# Predictions of a model fitted to DFT for known or invented materials (not first-principles results)

a hexagonal Ti₃Se₄ (101̄0)/cubic CaO (100) stack was studied in ML-r²SCAN+rVV10 with HSE06 band edges (remark: this method failed a lab check), where its electron Schottky barrier equals 1.26 eV. a face-centered cubic Pd (100)/hexagonal BN (0001) stack was studied in ML-r²SCAN+rVV10 with HSE06 band edges (remark: this method failed a lab check), where its electron Schottky barrier equals 2.84 eV. R-3m Y2C(10-14) on P63/mmc GaS(0001) was studied in ML-r²SCAN+rVV10 with HSE06 band edges (remark: this method failed a lab check), where its electron Schottky barrier equals 0.81 eV. Fm-3m Cu(110) on Pc Ag2ZnSiS4(010), fit 2 was studied in ML-r²SCAN+rVV10 with HSE06 band edges (remark: this method failed a lab check), where its electron Schottky barrier equals 1.33 eV. a CaF2-type NiSi₂ (110)/trigonal La₂O₃ (011̄1) stack was studied in ML-r²SCAN+rVV10 with HSE06 band edges (remark: this method failed a lab check), where its electron Schottky barrier equals 2.18 eV. Within ML-r²SCAN+rVV10 with HSE06 band edges, P-3m1 PtSe2(0001) on I4/mmm Cs2HgO2(001) (remark: this method failed a lab check) is found to have an electron Schottky barrier of 2.70 eV. Within ML-r²SCAN+rVV10 with HSE06 band edges, a face-centered cubic Au (111)/B1 KF (100) stack, lattice match 2 (remark: this method failed a lab check) is found to have an electron Schottky barrier of 4.85 eV. a cubic RuAl (110)/tetragonal Zn₃P₂ (100) stack was studied in ML-r²SCAN+rVV10 with HSE06 band edges (remark: this method failed a lab check), where its electron Schottky barrier equals 0.72 eV. Pnnm CuSe2(101) on Fd-3m MgAl2O4(110) was studied in ML-r²SCAN+rVV10 with HSE06 band edges (remark: this method failed a lab check), where its electron Schottky barrier equals 4.32 eV. Within ML-r²SCAN+rVV10 with HSE06 band edges, a cubic TiN (100)/tetragonal Sr₄P₂O (001) stack, lattice match 3 (remark: this method failed a lab check) is found to have an electron Schottky barrier of 0.28 eV. Within ML-r²SCAN+rVV10 with HSE06 band edges, a cubic TiN (100)/polar orthorhombic ZrO₂ (100) stack (remark: this method failed a lab check) is found to have an electron Schottky barrier of 1.14 eV. Within ML-r²SCAN+rVV10 with HSE06 band edges, a monoclinic Pd₅B₂ (111̄)/monoclinic As₂Se₃ (010) stack, lattice match 2 (remark: this method failed a lab check) is found to have an electron Schottky barrier of 1.15 eV. Fm-3m YH2(111) on Cmcm BaZnOS(010) was studied in ML-r²SCAN+rVV10 with HSE06 band edges (remark: this method failed a lab check), where its electron Schottky barrier equals 0.18 eV. a hexagonal TaS₂ (0001)/rhombohedral MoS₂ (0001) stack was studied in ML-r²SCAN+rVV10 with HSE06 band edges (remark: this method failed a lab check), where its electron Schottky barrier equals 1.29 eV. P63/mmc Co(10-11) on Fm-3m PbS(110) was studied in ML-r²SCAN+rVV10 with HSE06 band edges (remark: this method failed a lab check), where its electron Schottky barrier equals -0.26 eV. Pm-3m CoAl(110) on Fm-3m MgS(100), fit 2 was studied in ML-r²SCAN+rVV10 with HSE06 band edges (remark: this method failed a lab check), where its electron Schottky barrier equals 1.09 eV.